Compound, Method, Remark, Work of separation W_sep [J m-2]
Immm K2PtS2(001) on Pnma CaSnO3(001), ML-r2SCAN+rVV10, this method failed a lab check, 0.47
tetragonal FePt (001) deposited on trigonal Ho2O2Se (0001), ML-r2SCAN+rVV10, this method failed a lab check, 1.59
R-3m NaTmS2(10-14) on P4mm BaTiO3(110), ML-r2SCAN+rVV10, this method failed a lab check, 1.03
Fd-3m Co3O4(100) on Fm-3m MgO(100), ML-r2SCAN+rVV10, this method failed a lab check, 1.32